Throughout this document, values are a machine-learned model's estimates of what the named functional would produce, not calculations or measurements. Some random noise has been added.

Q: What is the ML-DFT-HSE06 association energy for neutral pair from neutral constituents (> 0 is attractive) for the Be_La–N_i complex in rhombohedral perovskite LAO? A: 2.0 eV.
At the ML-DFT-HSE06 level, the pairing energy for neutral pair from neutral constituents (isolated defects minus complex) for the Cu–F complex (Cuᵢ–Fᵢ) in cubic BAs (F-43m) is 0.91 eV.
According to ML-DFT-HSE06, the association energy (neutral defects, positive means attraction) for interstitial Au next to interstitial B in beta-Si3N4 (P63/m) equals 2.1 eV.
The pair binding energy (positive = bound) for neutral pair from neutral constituents for zirconium substituting for gallium adjacent to gold substituting for gallium in beta-gallia (C2/m), according to ML-DFT-HSE06, is 2.29 eV.
The pairing energy for neutral defects (isolated defects minus complex) for interstitial Na next to interstitial Zr in zinc-blende ZnSe (F-43m), according to ML-DFT-HSE06, is 1.1 eV.
Property: binding energy of the complex (positive = bound) for neutral defects; system: oxygen substituting for carbon paired with the tungsten interstitial (O_{C}–W_{i}) in 3C-carborundum (F-43m); ML-DFT-HSE06 value: 2.3 eV.
The ML-DFT-HSE06 functional places the E_bind (positive = bound) for neutral defects for a P atom occupying a Sn lattice site next to a Mg atom occupying a Sn lattice site (P_Sn–Mg_Sn) in α-SnO (P4/nmm, no. 129) at about 0.9 eV.
Density functional theory with ML-DFT-HSE06 puts the binding energy (> 0 is attractive) for neutral defects for S on O's site next to Si on O's site in anatase TiO2 (I41/amd) at -0.2 eV.
The entry for a Cu vacancy defect paired with substitutional W on the Cu site in cuprite (Cu2O) records the ML-DFT-HSE06 pair binding energy (energy released on pairing) for neutral defects as 2.7 eV.
The table lists the ML-DFT-HSE06 binding energy of the complex (neutral pair from neutral constituents, positive if bound) for the (Clᵢ–P_O) defect complex in cassiterite (tin(IV) oxide) as 2.3 eV.
The value we adopt for the ML-DFT-HSE06 pairing energy (positive if bound) for neutral defects of arsenic incorporated on the oxygen sublattice next to a vanadium interstitial in anatase TiO2 is about 2.8 eV.
If ML-DFT-HSE06 is used for Na substituting for Ga next to W substituting for Ga in gallium(III) phosphide (GaP), the resulting pair binding energy for neutral pair from neutral constituents (isolated defects minus complex) is 1.10 eV.
As for a gold–bismuth defect pair (AuGa–BiO) in monoclinic gallium sesquioxide, the pair binding energy for neutral pair from neutral constituents (> 0 is attractive) with ML-DFT-HSE06 comes out at 2.5 eV.
The ML-DFT-HSE06 result for the pair binding energy (neutral pair from neutral constituents, energy cost of separating the pair) of the Ti_Hf–C_Hf complex in monoclinic hafnium oxide is 0.3 eV.
The table lists the ML-DFT-HSE06 binding energy of the complex (energy cost of separating the pair) for neutral defects for titanium incorporated on the silicon sublattice paired with interstitial hafnium in hafnon (HfSiO4) as 1.60 eV.
